Surrogate-model predictions for possibly hypothetical materials

We ran ML-r2SCAN shifted to the HSE06 gap on hafnium(IV) carbonate in C2/c and found that its refractive index at long wavelengths is 1.73.

We ran ML-r2SCAN shifted to the HSE06 gap on neodymium pyrosilicate in P21 and found that its refractive index at long wavelengths is 1.78.

We ran ML-r2SCAN shifted to the HSE06 gap on RbCaAsO4 in P21/m and found that its refractive index at long wavelengths is 1.63.

When Ca3ZnTe4 in P4/mmm is calculated with ML-r2SCAN+rVV10 shifted to the HSE06 gap, the refractive index at long wavelengths is 2.69.

We ran ML-r2SCAN shifted to the HSE06 gap on gamma-barium metaphosphate and found that its refractive index at long wavelengths is 1.60.

We ran ML-r2SCAN shifted to the HSE06 gap on Bi2BeO4 in C2/m and found that its refractive index at long wavelengths is 2.28.

When Mg12Zn3FeTe16 in P-1 is calculated with ML-r2SCAN shifted to the HSE06 gap + SOC, the refractive index at long wavelengths is 2.28.

When BaSCl in Immm is calculated with ML-r2SCAN+rVV10 shifted to the HSE06 gap, the refractive index at long wavelengths is 1.86.

When K9NaNp6Au2Se6S12 in C2/m is calculated with ML-r2SCAN+rVV10 shifted to the HSE06 gap, the refractive index at long wavelengths is 2.42.

We ran ML-r2SCAN+U shifted to the HSE06 gap on CsVPb2WF12 in Imma and found that its refractive index at long wavelengths is 1.62.

When stannic fluoride in Pnma is calculated with ML-r2SCAN+U+rVV10 shifted to the HSE06 gap, the refractive index at long wavelengths is 1.534.

We ran ML-r2SCAN+U shifted to the HSE06 gap on ZnMnTeO6 in P-31c and found that its refractive index at long wavelengths is 2.17.